Hg$_2$GeTiN$_4$ (I$\bar{4}$, No. 82), (2 1 0) surface; ML-DFT (PBEsol); surface energy: 1.29 J/m²
Rb4NaSbWO4F8 (Cm), (111) surface; ML-r2SCAN+rVV10; surface energy: 0.41 J/m²
intermetallic TaPdCu$_4$ (F$\bar{4}$3m, No. 216), (1 1 0) surface; ML-r2SCAN meta-GGA; surface energy: 2.11 J/m²
Ge4CuAl7 (R-3m), (02-21) surface; ML-r2SCAN meta-GGA; surface energy: 0.84 J/m²